Estimates, from a fitted model

Columns: ML-estimated band gap [eV]; ML-estimated melting temperature [K]
Ce0.94La0.06In3S6: 1.1 1397
Tl<sub>0.9</sub>In<sub>0.66</sub>Sn<sub>0.34</sub>Se<sub>2</sub>: 1.5 891
As<sub>3</sub>IO<sub>4</sub>: 3.0 715
Gd<sub>0.9</sub>Sm<sub>0.1</sub>ZnPO: 2.0 1900
Si<sub>0.6</sub>Sn<sub>0.4</sub>Pt<sub>2</sub>S<sub>6</sub>: 1.5 1158
BaCd<sub>5</sub>O<sub>6</sub>: 2.4 1658
Ce<sub>0.9</sub>La<sub>0.1</sub>O<sub>2</sub>: 3.2 2704
SrRbAsS<sub>4</sub>: 2.9 1005